Estimated by a model fitted to DFT

Compound & Case & Method & Remark & Location of ε(0/-1) above the valence band edge [eV] \\
\hline
ferroelectric orthorhombic HfO2 & Al on Hf's site next to interstitial Li & estimated HSE06 & shallow levels aren't counted & 5.82 \\